Estimated by a model fitted to DFT

We ran estimated HSE06 on an Al substitutional on Hf adjacent to the O self-interstitial in hafnium(IV) oxide (HfO2) (Pca21) and found that its binding energy (positive if they attract) (Al_Hf(-1) + O_i(0) → Al_Hf–O_i(-1)) is 0.65 eV.
When a F substitutional on O adjacent to a Lu substitutional on Al in α-aluminum(III) oxide is calculated with estimated HSE06, the binding energy (positive if they attract) (F_O(+1) + Lu_Al(0) → F_O–Lu_Al(+1)) is 0.22 eV.
We ran estimated HSE06 on C at an interstitial site adjacent to Ni at an interstitial site in cubic zinc monoselenide and found that its binding energy (positive if they attract) (Fermi level at mid-gap) is 0.71 eV.
We ran ML-HSE06 on a C substitutional on Ga adjacent to a Sr substitutional on Ga in wurtzite gallium mononitride and found that its binding energy (positive if they attract) (C_Ga(+1) + Sr_Ga(0) → C_Ga–Sr_Ga(+1)) is 1.56 eV.
When a Sr substitutional on W adjacent to O at an interstitial site in tungstenite (tungsten(IV) sulfide) (P63/mmc) is calculated with surrogate HSE06, the binding energy (positive if they attract) (Sr_W(-1) + O_i(0) → Sr_W–O_i(-1)) is 0.82 eV.
When a Sr substitutional on In adjacent to the O self-interstitial in indium gallium zinc oxide (InGaZnO4) (P2/m) (ordered alloy phase) is calculated with ML-HSE06, the binding energy (positive if they attract) (between neutral defects) is 1.22 eV.
We ran estimated HSE06 on Hf on Si's site next to Nb on Si's site in alpha-quartz SiO2 (P3221) and found that its binding energy (positive if they attract) (Hf_Si(0) + Nb_Si(0) → Hf_Si–Nb_Si(0)) is 0.23 eV.
When a B substitutional on Zr adjacent to F at an interstitial site in monoclinic zirconium(IV) oxide is calculated with ML-predicted HSE06, the binding energy (positive if they attract) (B_Zr(0) + F_i(0) → B_Zr–F_i(0)) is 1.73 eV.